the Zn (0001)/1L SnS junction was studied in ML-r²SCAN+rVV10 with HSE06 band edges (remark: this method failed a lab check), where its electron barrier equals 0.89 eV.

the NbC (100)/1L MoSi2N4 junction was studied in ML-r²SCAN+rVV10 with HSE06 band edges (remark: this method failed a lab check), where its electron barrier equals 0.05 eV.

the NiSi2 (110)/1L ZrNCl junction was studied in ML-r²SCAN+rVV10 with HSE06 band edges (remark: this method failed a lab check), where its electron barrier equals 0.27 eV.

the Ti2CCl2/1L GaTe junction was studied in ML-r²SCAN+rVV10 with HSE06 band edges (remark: this method failed a lab check), where its electron barrier equals 1.13 eV.

the WSi2 (110)/1L MoS2 junction was studied in ML-r²SCAN+rVV10 with HSE06 band edges (remark: this method failed a lab check), where its electron barrier equals 0.50 eV.

Within ML-r²SCAN+rVV10 with HSE06 band edges, the Td-WTe2/1L BiOBr junction (remark: this method failed a lab check) is found to have an electron barrier of -0.16 eV.

Within ML-r²SCAN+rVV10 with HSE06 band edges, the Pd (100)/1L SnSe junction (remark: this method failed a lab check) is found to have an electron barrier of 0.62 eV.

Within ML-r²SCAN+rVV10 with HSE06 band edges, monolayer h-BN on Pd(110) (remark: this method failed a lab check) is found to have an electron barrier of 2.69 eV.

the Pd (110)/1L Bi2Te3 junction was studied in ML-r²SCAN+rVV10 with HSE06 band edges (remark: this method failed a lab check), where its electron barrier equals -0.34 eV.

Within ML-r²SCAN+rVV10 with HSE06 band edges, the Pt3Sn (111)/1L GeSe junction (remark: this method failed a lab check) is found to have an electron barrier of 1.09 eV.

the Sn (101)/1L GeSe junction was studied in ML-r²SCAN+rVV10 with HSE06 band edges (remark: this method failed a lab check), where its electron barrier equals 0.93 eV.

the ZrSiTe/1L PbI2 junction was studied in ML-r²SCAN+rVV10 with HSE06 band edges (remark: this method failed a lab check), where its electron barrier equals 0.71 eV.

the TaS2/1L BiOCl junction was studied in ML-r²SCAN+rVV10 with HSE06 band edges (remark: this method failed a lab check), where its electron barrier equals 1.42 eV.

Within ML-r²SCAN+rVV10 with HSE06 band edges, the Pd (110)/1L BiOBr junction (remark: this method failed a lab check) is found to have an electron barrier of -0.22 eV.

the HfN (100)/1L PtTe2 junction was studied in ML-r²SCAN+rVV10 with HSE06 band edges (remark: this method failed a lab check), where its electron barrier equals 0.69 eV.

Within ML-r²SCAN+rVV10 with HSE06 band edges, the IrO2 (110)/1L MoSSe (S side down) junction (remark: this method failed a lab check) is found to have an electron barrier of 1.15 eV.